Calculated results with some random noise added

The Cl_O substitutional defect paired with N occupying one O site at nearest-neighbour distance in α-Al2O3 was studied in approximate HSE06, where its +2/+1 charge-state transition energy above the VBM equals 1.11 eV.